Estimated by a model fitted to DFT

NdZn(111)/HoTl(111) junction / estimated r2SCAN+rVV10 / work of separation: 2.51 J/m²
zirconium carbide (100)/Mo3Te4(10-11) junction / estimated r2SCAN+rVV10 / work of separation: 0.83 J/m²
titanium trialuminide (101)/Ti5Te4(110) junction / estimated r2SCAN+rVV10 / work of separation: 1.6 J/m²
calcium pyroniobate (110)/yttrium dititanate (110) junction / estimated r2SCAN+rVV10 / work of separation: 2.66 J/m²
tungsten mononitride (10-10)/lanthanum oxytelluride (102) junction / estimated r2SCAN+rVV10 (remark: this method failed a lab check: work of separation) / work of separation: 0.66 J/m²
Ni3Sn4(001)/Sr3Sn2O7(100) junction / estimated r2SCAN+rVV10 (remark: this method failed a lab check: work of separation) / work of separation: 0.85 J/m²
TiPtSn(110)/rhodium(III) sulfide (010) junction / estimated r2SCAN+rVV10 / work of separation: 2.85 J/m²
Nb4O5(100)/SiGe(110) junction / estimated r2SCAN+rVV10 (remark: this method failed a lab check: work of separation) / work of separation: 2.7 J/m²